# Neural-network predictions for materials that may not exist

ML-DFT-r2SCAN predicts that KInTeF6 in P312 has an electron mass (along c) of 1.42 m_e.
ML-r²SCAN+rVV10 predicts that Cd<sub>4</sub>Se<sub>3</sub>Te in I-42m has a cohesive energy of 2.66 eV/atom.